Estimates only: a machine-learned model predicted what each named method would give, and no value below is a calculation or measurement. Some random noise has been added.

Within the surrogate HSE06 approximation, the binding energy (cost of moving the two defects far apart, all species neutral) for the 1NN complex of Ni substituting for Ge with a single N atom replacing Ge in SiGe takes the value 1.6 eV.
With the surrogate r2SCAN functional, the segregation energy (dopant energy at the best interface site minus that inside the semiconductor) for Zn at an interstitial site at the interface of BeAu on Si(111) (remark: an idealized interface) works out to about -0.8 eV.
The value we adopt for the surrogate HSE06 pairing energy (isolated neutral defects minus neutral pair, positive if bound) of a complex of Bi occupying one Y site and an extra Ta atom between lattice sites at nearest-neighbour separation in Y2O3 is 2.4 eV.
In surrogate HSE06, the defect-defect binding energy associated with Sb on the Si sublattice and substitutional Ru side by side in silicon (remark: all defects neutral) is 1.1 eV.
In surrogate HSE06, the pair binding energy associated with an interstitial Ta atom and the Ga_Si substitutional defect on neighbouring sites in SiGe (remark: all defects neutral) is about 1.32 eV.
The interfacial dopant segregation energy for a single Nb interstitial in the interfacial region of Ni2Ga3/Si(110) (remark: an idealized interface), according to surrogate r2SCAN, is about -1.6 eV.
The surrogate HSE06 value of the interstitial-to-cluster binding energy for an extra Ta atom between lattice sites added to a dopant-vacancy complex of composition C3V in silicon (remark: all defects neutral) is about 4.9 eV.
At the surrogate HSE06 level, the pair binding energy (neutral charge states, negative if unbound) for Pt at an interstitial site in the first coordination shell of a single Zn vacancy in wurtzite ZnO is 4.9 eV.
For the Ti_i defect trapped by the vacancy-centred C3V cluster in silicon (remark: all defects neutral), the binding energy of the added interstitial at the surrogate HSE06 level of theory is 4.18 eV.
At the surrogate HSE06 level, the pairwise binding energy for the Ta_Si substitutional defect and an extra vanadium atom between lattice sites in adjacent positions in the silicon lattice (remark: all defects neutral) is 2.0 eV.
With surrogate HSE06, the defect binding energy (pair and separate parts all uncharged, positive means bound) for Se occupying one O site and the W_i defect in adjacent positions in the SnO2 lattice is about 0.2 eV.
The incremental interstitial binding energy that surrogate HSE06 assigns to Si (Fd-3m) containing W at an interstitial site attached to the vacancy-dopant cluster TeV (remark: all defects neutral) is 3.67 eV.
We consider the Zr interstitial at the interface between amorphous Ga0.9Al0.1O1.5 and Si(001) (remark: an idealized interface; a learned potential made the glass), for which the surrogate r2SCAN energy of segregation (dopant at the optimal interface site minus dopant in the semiconductor) is -2.65 eV.
Method: surrogate r2SCAN; property: relaxed separation work; structure: an overlayer of Zr(0001) on Hf-ended aluminium diboride-type HfB2(0001) with 10.1 atoms/nm² of N at the buried interface (remark: not checked against measurements); value: 4.3 J/m².
Estimated cluster binding energy (isolated neutral vacancy and dopants minus the neutral cluster) for a monovacancy with one In and two Mg substituted in its first shell in germanium (surrogate HSE06): about 3.4 eV.
